Surrogate-model predictions

ML-predicted r2SCAN+rVV10 predicts that Ce(111)/rock salt-type LiF(001) (remark: this method failed a lab check: a work of adhesion's change between two substrates) has a work of separation of 0.49 J/m².